Surrogate-model predictions for materials that may not exist

B2O2S (Cm), (111) surface
functional: ML-r²SCAN+rVV10
ionization potential: 6.76 eV

monoclinic Ba3YP3 (P21/c, no. 14)
functional: ML-r²SCAN+rVV10
shear elastic modulus: 13.9 GPa

RhPb2 on O-terminated diamond(111)
functional: ML-r²SCAN with HSE06 band edges
remark: this method failed a lab check
Schottky barrier height for electrons: 4.04 eV

amorphous Mg50La37Nb13 oxide
functional: ML-r²SCAN with HSE06's shift
remark: a learned potential made the glass; this method failed a lab check
predicted E_g (Tauc): 4.63 eV

cubic CaBaSn2 (Fm-3m, no. 225)
functional: ML-r2SCAN
shear elastic modulus: 17.1 GPa

amorphous Si60Hf28Ca12 oxide
functional: ML-r²SCAN with HSE06's shift
remark: a learned potential made the glass; this method failed a lab check
predicted E_g (Tauc): 6.27 eV

Ba3Ni2O5 (P2221), at 300 K
functional: ML-r²SCAN+U
lattice contribution to thermal conductivity in the isotopically pure limit: 1.90 W/mK

Co in Pd at 750 K
functional: ML-r2SCAN
free energy of solute segregation to grain boundaries: -0.17 eV

rhombohedral PtSi2As4 (R3, no. 146)
functional: ML-r²SCAN+rVV10
predicted band gap: 0.59 eV

CuZn(110) on LaAlO3(11−20) (rhombohedral perovskite structure)
functional: ML-r²SCAN+rVV10
remark: this method failed a lab check
separation work: 0.97 J/m^2

ZnIn4Fe2As4Se4 (I-4m2), (105) surface
functional: ML-r²SCAN+rVV10
ionization potential: 5.23 eV

W2GeSi3 (P4mm), (110) surface
functional: ML-r2SCAN
work function φ: 4.28 eV